Approximate values: calculated results with some random noise added.

The metastable (4−/3−) thermodynamic transition level below the conduction band edge obtained with approximate HSE06 for the vacancy-Hf pair (V_Si–Hf_Si) in β-N4Si3 (remark: Hf_Si–v_Si(-4) may not be converged; Hf_Si–v_Si can rearrange into a lower defect) is 3.2 eV.
As for N vacancy in wurtzite GaN (P63mc), the metastable (+/2+) thermodynamic transition level below the conduction band edge with approximate HSE06 comes out at 2.5 eV.
Approximate HSE06 | N replacing O in cubic O3Y2 | metastable (2+/3+) thermodynamic transition level below the conduction band edge | 3.97 eV
The metastable (+/2+) thermodynamic transition level below the conduction band edge that approximate HSE06 assigns to interstitial O in monoclinic ZrO2 (P21/c) is 4.34 eV.
The entry for the P-Ge pair (P_Si–Ge_Si) in beta-N4Si3 records the approximate HSE06 metastable (0/+) thermodynamic transition level below the conduction band edge as about 1.07 eV.
Going by approximate HSE06, the metastable (0/+) thermodynamic transition level below the conduction band edge for the vacancy-Ti pair (V_Hf–Ti_Hf) in polar orthorhombic HfO2 (#29) (remark: the host may rearrange around Ti_Hf–v_Hf(0); Ti_Hf–v_Hf can rearrange into a lower defect) should be about 5.8 eV.
In the case of an O monovacancy in wurtzite BeO (#186), the metastable (−/0) thermodynamic transition level below the conduction band edge from approximate HSE06 is about 1.42 eV.
